Surrogate-model predictions

estimated r²SCAN+rVV10 run on hexagonal LaSeF (0001)/rhombohedral BaSnF₆ (112̄0) finished: work of interfacial separation = 0.69 J/m^2
estimated r²SCAN+rVV10 run on C15 NdPt₂ (100)/cubic Ir (111) finished: work of interfacial separation = 3.83 J/m^2
estimated r²SCAN+rVV10 run on rhombohedral RbTmS₂ (101̄1)/orthorhombic AlGaN₂ (110) [wurtzite (10-10)] finished: work of interfacial separation = 0.87 J/m^2
estimated r²SCAN+rVV10 run on hexagonal ScB₂ (101̄1)/C15 NdPt₂ (110) finished: work of interfacial separation = 3.18 J/m^2